Surrogate-model predictions

Crystal  Theory  Remark  Interface separation energy [J m⁻²]
P21/m ZrTe3(10-1) on Pm-3m ThTe(110)  ML-predicted r2SCAN+rVV10  -  1.65
cubic LaSe(100)/fcc Ag(111) junction  ML-predicted r2SCAN+rVV10  -  1.28
tetragonal PaAs₂(001)/cubic K₂Se(110) junction  ML-predicted r2SCAN+rVV10  this method failed a lab check: work of separation  0.52
hexagonal Ni₃N(0001)/cubic ScAs(100) junction  ML-predicted r2SCAN+rVV10  -  2.77
P-3m1 Ag2BaS2(10-11) on P63/mmc Na3P(0001)  ML-predicted r2SCAN+rVV10  -  0.78
Fd-3m YNi2(111) on Im-3m Ta(100)  ML-predicted r2SCAN+rVV10  -  3.41
cubic CdF₂(111)/trigonal GaPO₄(0001) junction  ML-predicted r2SCAN+rVV10  -  0.91
hexagonal Ti(0001)/orthorhombic Ir₂Si(001) junction  ML-predicted r2SCAN+rVV10  -  5.72